Machine-learning estimates (not first-principles results):

(100)-oriented monoclinic GeS$_2$ surface (#14) by ML-r²SCAN+rVV10 → surface energy 0.1 J/m²